All values below are estimates from a machine-learned model of what the named method would give, not calculations or measurements. Some random noise has been added.

The predicted defect binding energy (pair and separate parts all uncharged, positive means bound) for C occupying one Hf site and an interstitial O atom side by side in polar orthorhombic HfO2, using ML-HSE06, is about 0.1 eV.
According to ML-r2SCAN, the relaxed work of separation for fluorite-type NiSi2(110) covered first with 12.7 atoms/nm² of F and then with In(101) (remark: not checked against measurements) equals 0.0 J/m2.
This section concerns a single F atom replacing C and the C_i defect on neighbouring sites in 4H-SiC, whose pair binding energy (neutral charge states, negative if unbound) in ML-HSE06 is 4.7 eV.
Method: ML-r2SCAN; property: interfacial work of separation; structure: Pt(001)/rutile-type RuO2(100) with Si impurities at 4.8e14 cm⁻² between film and substrate (remark: not checked against measurements); value: 1.70 J/m2.
The ML-HSE06 result for the pairwise binding energy of the Hf_i defect paired with the Na_i defect at nearest-neighbour distance in silicon (remark: all defects neutral) is 1.2 eV.
The energy of segregation (dopant at the optimal interface site minus dopant in the semiconductor) that ML-r2SCAN assigns to N occupying one Ge site at the buried interface of Tl-covered Ge(110) (remark: an idealized interface) is -2.0 eV.
Based on ML-r2SCAN, the best-site segregation energy for an interface between NbAu2 and Si(111) containing substitutional Be (remark: an idealized interface) is estimated at -1.3 eV.
This section concerns an extra Al atom between lattice sites added to a vacancy whose nearest neighbours include four Zn in Ge (Fd-3m), whose capture energy (drop in energy on adding one neutral interstitial to the neutral cluster) in ML-HSE06 is 2.90 eV.
[ML-HSE06] The total association energy (energy released when the vacancy and all dopants come together, all species neutral) for a dopant-vacancy complex of composition In2V in germanium is 1.85 eV.
When a complex of a single S vacancy and P substituting for W at nearest-neighbour separation in bulk 2H-WS2 is treated with ML-HSE06, the neutral binding energy (referenced to the two isolated neutral defects, positive if pairing is favoured) is 1.63 eV.
Applied to the Rh2Ge/SiGe(001) heterointerface hosting S on the Si sublattice (remark: an idealized interface), ML-r2SCAN gives the segregation energy (energy change on moving the dopant from inside the semiconductor to its most stable interface site) as -1.62 eV.
As for Pt at an interstitial site sitting between the W film and the Ge(111) surface (remark: an idealized interface), the interface segregation energy (lowest-energy interface site minus semiconductor bulk site) with ML-r2SCAN comes out at about -2.7 eV.
If you need the pair binding energy for one Br atom in place of a host S atom with the Ta adatom as its nearest neighbour in monolayer WS2 (remark: all defects neutral), ML-HSE06 gives 2.61 eV.
Applied to one Zn atom in an interstitial position and a single Br atom replacing N in adjacent positions in the AlN (P63mc) lattice (remark: all defects neutral), ML-HSE06 gives the defect-pair binding energy as about -0.9 eV.
For a defect pair in zinc-blende ZnSe with Si substituting for Zn next to one Hf atom in an interstitial position, the neutral complex binding energy at the ML-HSE06 level of theory is 1.7 eV.
When one O atom in an interstitial position immediately neighbouring Br occupying one O site in anatase TiO2 is treated with ML-HSE06, the pair stabilization energy (energy saved by combining two neutral defects into a neutral complex) is 1.8 eV.
